{"compound": "CrPt2Ge4", "space_group": "R-3m", "method": "ML-DFT-r2SCAN", "interband contribution to ε2 at 1.25 eV": 27}